Rough figures, taken from calculations and perturbed at random

4H-SiC, sulfur-arsenic pair (S_{C}–As_{Si})
functional: approximate hybrid DFT (HSE06)
binding energy Eb for As_{Si}⁺ + S_{C}²⁺ ⇌ (As_{Si}-S_{C})³⁺ (energy cost of separating the pair): -1.33 eV

diamond-cubic C, Va_{C}-mediated Si_{C} diffusion, 2- charge state
functional: approximate hybrid DFT (HSE06)
energy barrier for three-dimensional migration: 8.14 eV

monoclinic ZrO2 (P21/c), C on O's site next to Hf on Zr's site
functional: approximate hybrid DFT (HSE06)
remark: the host may rearrange around C_O(+4)
binding energy Eb for C_{O}⁴⁺ + Hf_{Zr}⁰ ⇌ (C_{O}-Hf_{Zr})⁴⁺ (energy cost of separating the pair): 0.1 eV

HfZrO4 (Pc), Si on Hf's site next to Ta on Hf's site, an ordered alloy
functional: approximate hybrid DFT (HSE06)
binding energy Eb for Si_{Hf}⁺ + Ta_{Hf}⁺ ⇌ (Si_{Hf}-Ta_{Hf})²⁺ (energy cost of separating the pair): 0.38 eV

sapphire (Al₂O₃), yttrium-titanium pair (Y_{Al}–Ti_{Al})
functional: approximate hybrid DFT (HSE06)
trap level Et − Ev (2+/+): 0.12 eV

monoclinic HfO₂ (P2₁/c, No. 14), titanium-barium pair (Ti_{Hf}–Ba_{Hf})
functional: approximate hybrid DFT (HSE06)
remark: the host may rearrange around Ba_Hf–Ti_Hf(0); the host may rearrange around Ba_Hf(0)
binding energy Eb for neutral defects (energy cost of separating the pair): 1.23 eV

α-GaN, boron-aluminum pair (B_{Ga}–Al_{Ga})
functional: approximate hybrid DFT (HSE06)
binding energy Eb for Fermi energy at the conduction band edge (energy cost of separating the pair): -0.02 eV

bixbyite In2O3 (Ia-3), Ga on In's site next to Zn on In's site
functional: approximate hybrid DFT (HSE06)
remark: the host may rearrange around Ga_In–Zn_In(+1); the host may rearrange around Zn_In(+1)
binding energy Eb for Fermi level at the host's own trapped hole's level (energy cost of separating the pair): 0.2 eV

β-Ga₂O₃, chlorine hopping between interstitial positions, 1- charge state
functional: approximate hybrid DFT (HSE06)
E_mig along [0 1 0]: 0.48 eV

diamond cubic Si, antimony-vacancy complex (Va_{Si}–Sb_{Si})
functional: approximate hybrid DFT (HSE06)
binding energy Eb for neutral defects (energy cost of separating the pair): 1.62 eV